Rough figures, taken from calculations and perturbed at random

With approximate DFT-HSE06, we obtain for an interstitial H atom paired with a Si monovacancy in 3C-silicon carbide [F-43m, no. 216] (remark: v_Si–H_i(+1) can rearrange into a lower defect; v_Si–H_i can rearrange into a lower defect; v_Si can rearrange into a lower defect) a pairing energy (positive if bound) for (V_Si–H_i)^• formed from V_Si^× + H_i^• of 2.69 eV.
Calculations on substitutional Be paired with substitutional B in cubic diamond (carbon) with approximate DFT-HSE06 yield a pairing energy (positive if bound) for neutral pair from neutral constituents of 2.29 eV.
Calculations on Ca on Hf's site next to Mg on Hf's site in monoclinic HfO2 [P21/c] with approximate DFT-HSE06 (remark: the host may rearrange around Ca_Hf–Mg_Hf(0); the host may rearrange around Ca_Hf(0)) yield a pairing energy (positive if bound) for neutral pair from neutral constituents of 0.99 eV.
With approximate DFT-HSE06, we obtain for an interstitial H atom paired with an As monovacancy in zinc-blende aluminum arsenide [F-43m, no. 216] a pairing energy (positive if bound) for (V_As–H_i)^•• formed from V_As^• + H_i^• of 2.06 eV.
With approximate DFT-HSE06, we obtain for Ge on In's site next to W on In's site in bixbyite In2O3 [Ia-3] a pairing energy (positive if bound) for E_F = E_v + E_g/2 of -0.47 eV.
Calculations on an O monovacancy paired with P at the Si position in alpha-quartz silica [P3221, no. 154] with approximate DFT-HSE06 yield a pairing energy (positive if bound) for (P_Si–V_O)^• formed from P_Si^• + V_O^× of 0.47 eV.
With approximate DFT-HSE06, we obtain for Si at the Sc position paired with N at the O position in cubic scandium oxide [Ia-3, no. 206] a pairing energy (positive if bound) for (N_O–Si_Sc)′′ formed from N_O′ + Si_Sc′ of 0.55 eV.
Calculations on Si at the Ga position paired with S at the As position in cubic gallium arsenide with approximate DFT-HSE06 yield a pairing energy (positive if bound) for neutral pair from neutral constituents of 0.24 eV.
Calculations on Te at the As position paired with Si at the In position in CuAu-type InGaAs2 (an ordered alloy) with approximate DFT-HSE06 yield a pairing energy (positive if bound) for E_F = E_v + E_g/2 of -0.49 eV.
With approximate DFT-HSE06, we obtain for Ta at the Hf position paired with Si at the Hf position in HZO (HfZrO4) [Pc, no. 7] (an ordered alloy) a pairing energy (positive if bound) for (Si_Hf–Ta_Hf)^• formed from Si_Hf^× + Ta_Hf^• of 0.58 eV.
Calculations on a Ga monovacancy paired with Ca at the Ga position in wurtzite gallium nitride with approximate DFT-HSE06 (remark: Ca_Ga–v_Ga(-4) may not be converged; Ca_Ga–v_Ga can rearrange into a lower defect) yield a pairing energy (positive if bound) for (Ca_Ga–V_Ga)′′′′ formed from Ca_Ga′ + V_Ga′′′ of -0.99 eV.
Calculations on Li at the Mg position paired with B at the Mg position in magnesium oxide (MgO) [Fm-3m, no. 225] with approximate DFT-HSE06 yield a pairing energy (positive if bound) for (B_Mg–Li_Mg)^• formed from B_Mg^• + Li_Mg^× of 1.06 eV.